ML-r2SCAN+rVV10 with HSE06 band edges predicts that the PbTe(100)/RbN3(112) heterojunction, fit 3 has a valence offset (film less substrate) of 1.97 eV.